Surrogate-model predictions

Crystal & Case & Method & Result \\
\hline
4H-silicon carbide & oxygen–antimony complex (O$_{Si}$–Sb$_{Si}$) & ML-predicted HSE & E$_{b}$ (energy released on pairing) for neutral pair from neutral constituents 1.45 eV \\
m-hafnium oxide & lithium–lithium complex (Li$_{i}$–Li$_{i}$) & ML-estimated HSE & E$_{b}$ (energy released on pairing) for Li$_{i}^{+1}$ + Li$_{i}^{+1}$ -> (Li$_{i}$–Li$_{i}$)$^{+2}$ -0.1 eV \\